ML-HSE06 predicts that InPt4Sc5 (space group P4/mmm, #123) has a predicted electronic band gap of 0.00 eV. ML-HSE06 gives Ba8O48SbY15 (space group P312, #149) a predicted electronic band gap of 4.63 eV. ML-HSE06 predicts that Eu5Mn2O12 (space group C2/m, #12) has a predicted electronic band gap of 0.29 eV. ML-HSE06 predicts that PdCu4Ga (space group C2/m) has a predicted electronic band gap of 0.00 eV. ML-HSE06 gives OSrTeTi (space group P4/nmm, #129) a predicted electronic band gap of 0.41 eV. ML-HSE06 predicts that Li2PbN2 (space group P-3m1) has a predicted electronic band gap of 1.47 eV. ML-HSE06 gives As2BCd3GeS5Sc (space group Cc, #9) a predicted electronic band gap of 1.91 eV. ML-HSE06 predicts that F5HfKORb2 (space group I4mm, #107) has a predicted electronic band gap of 6.11 eV. ML-HSE06 predicts that Cu2O3Zr (space group Cmc2_1, #36) has a predicted electronic band gap of 2.47 eV. ML-HSE06 gives H2O3V (space group C2/c, #15) a predicted electronic band gap of 3.39 eV. ML-HSE06 predicts that IO4Rb (space group I4_122, #98) has a predicted electronic band gap of 4.46 eV. ML-HSE06 predicts that Cd2PaF6 (space group P-31m) has a predicted electronic band gap of 0.12 eV.